## RbTl(SH)2 [I4/m, No. 87]
ML-HSE06 results
estimated smallest valence-to-conduction band separation at the same k-point: 2.9 eV

## Ba3YScSe6 [R-3c]
ML-r2SCAN+rVV10 results
estimated smallest valence-to-conduction band separation at the same k-point: 2.2 eV

## Ba2CdSbP [Cmc21, No. 36]
ML-r2SCAN+rVV10 results
estimated smallest valence-to-conduction band separation at the same k-point: 0.8 eV

## Ba2HgS3 [Pnma]
ML-HSE06 results
estimated smallest valence-to-conduction band separation at the same k-point: 2.4 eV

## Sr6TcO8 (strontium technetium oxide) [Fm-3m, No. 225]
ML-r2SCAN+U+rVV10 results
estimated smallest valence-to-conduction band separation at the same k-point: 2.1 eV

## MgCo3Te4 (magnesium cobalt telluride) [I-42m, No. 121]
ML-HSE06 results
estimated smallest valence-to-conduction band separation at the same k-point: 2.1 eV

## KNb5O13 (potassium niobium oxide) [Pbcm, No. 57]
ML-HSE06 results
estimated smallest valence-to-conduction band separation at the same k-point: 4.1 eV

## RaBiO2I [C222, No. 21]
ML-HSE06 results
estimated smallest valence-to-conduction band separation at the same k-point: 4.0 eV